Estimated by a model fitted to DFT

ML-predicted DFT (r2SCAN) gives interstitial Ta (Ta_i) diffusion in ordered Hf0.5Zr0.5O2 in Pc, #7 (ordered ferroelectric, q=+5) a migration barrier of 2.55 eV.
surrogate hybrid DFT (HSE06) gives interstitial N (N_i) diffusion in stannic oxide (SnO2) in P42/mnm, #136 (rutile, q=-1) a migration barrier of 1.69 eV.
ML-estimated DFT (r2SCAN) predicts that interstitial Cr (Cr_i) diffusion in beryllia (BeO) in P63mc, #186 (wurtzite, q=+3) has a migration barrier of 2.18 eV.
ML-estimated hybrid DFT (HSE06) predicts that Ta migration by the interstitial mechanism in Ge in Fd-3m (diamond-cubic, charge +3) has a migration barrier of 1.42 eV.